Estimates for ideal, clean interfaces

{"compound": "P-6m2 TaN(11-20) on Pm-3n V3Sb(100)", "method": "ML-predicted r2SCAN+rVV10", "work of separation per unit area [J m-2]": 4.6}
{"compound": "P63/mmc MnSb(10-10) on Cmcm ZrSi2(021)", "method": "ML-predicted r2SCAN+rVV10", "work of separation per unit area [J m-2]": 1.7}
{"compound": "P-6m2 MoP(10-11) on P63/mmc LaSeF(10-12)", "method": "ML-predicted r2SCAN+rVV10", "remark": "this method failed a lab check: work of separation", "work of separation per unit area [J m-2]": 1.4}
{"compound": "film of rhombohedral RbLuO₂(0001) on cubic CsBr(110)", "method": "ML-predicted r2SCAN+rVV10", "work of separation per unit area [J m-2]": 0.2}
{"compound": "film of orthorhombic CsS(010) on cubic Na₂S(111)", "method": "ML-predicted r2SCAN+rVV10", "work of separation per unit area [J m-2]": 0.2}
{"compound": "film of orthorhombic ZrSi(111) on tetragonal Ta₂Se(001)", "method": "ML-predicted r2SCAN+rVV10", "work of separation per unit area [J m-2]": 0.8}
{"compound": "film of orthorhombic AuSn₄(010) on rhombohedral CuAlO₂(112̄0)", "method": "ML-predicted r2SCAN+rVV10", "remark": "this method failed a lab check: work of separation", "work of separation per unit area [J m-2]": 0.7}
{"compound": "film of cubic ThN(111) on hexagonal MoC(112̄0)", "method": "ML-predicted r2SCAN+rVV10", "work of separation per unit area [J m-2]": 3.7}